Estimates for ideal, clean interfaces

Q: What does estimated r2SCAN+rVV10 give for tetragonal WSi2(110)/hexagonal MoTe2(0001) (remark: this method failed a lab check: work of separation)?
A: The work of separation is 0.82 J/m².

Q: What does estimated r2SCAN+rVV10 give for tetragonal SrNb4O6(001)/cubic PbTe(100) (remark: this method failed a lab check: work of separation)?
A: The work of separation is 0.77 J/m².

Q: What does estimated r2SCAN+rVV10 give for cubic Na(100)/monoclinic HgCdO2(100) (remark: this method failed a lab check: work of separation)?
A: The work of separation is 1.15 J/m².

Q: What does estimated r2SCAN+rVV10 give for cubic PrHg(111)/cubic Al(100)?
A: The work of separation is 1.92 J/m².

Q: What does estimated r2SCAN+rVV10 give for P6/mmm NdGa2(0001) on Fm-3m Cu(100)?
A: The work of separation is 2.7 J/m².

Q: What does estimated r2SCAN+rVV10 give for cubic TaC(100)/hexagonal PdTe(10-11)?
A: The work of separation is 1.47 J/m².

Q: What does estimated r2SCAN+rVV10 give for the Mg(0001)/Ni2Si(101) interface (remark: this method has passed no lab check, and failed one on pairs that react)?
A: The work of separation is 2.52 J/m².

Q: What does estimated r2SCAN+rVV10 give for I-4 Ni3P(110) on C2/m Ga2O3(100) (remark: this method failed a lab check: work of separation)?
A: The work of separation is 1.06 J/m².

Q: What does estimated r2SCAN+rVV10 give for cubic CsCl(110)/orthorhombic Nd2S3(101)?
A: The work of separation is 0.52 J/m².

Task: estimate the estimated r2SCAN+rVV10 result for trigonal Co2AlSi2(0001)/tetragonal BaS3(101) (remark: this method failed a lab check: work of separation).
Answer: work of separation 1.07 J/m²

Task: estimate the estimated r2SCAN+rVV10 result for C2/c YNbO4(010) on R-3c TeO3(01-12).
Answer: work of separation 0.96 J/m²

Q: What does estimated r2SCAN+rVV10 give for cubic FeNi3(100)/orthorhombic NbB(010)?
A: The work of separation is 4.77 J/m².

Task: estimate the estimated r2SCAN+rVV10 result for cubic PbTe(100)/rhombohedral BaTiF6(10-10).
Answer: work of separation 0.2 J/m²

Task: estimate the estimated r2SCAN+rVV10 result for tetragonal Mo2B(001)/orthorhombic KNbO3(010) (remark: this method failed a lab check: work of separation).
Answer: work of separation 1.79 J/m²

Q: What does estimated r2SCAN+rVV10 give for the TiN(001)/PdCoO2(01−12) interface (remark: this method has passed no lab check, and failed one on pairs that react)?
A: The work of separation is 1.81 J/m².

Task: estimate the estimated r2SCAN+rVV10 result for hexagonal TaSi2(0001)/hexagonal LaGa2(0001).
Answer: work of separation 2.76 J/m²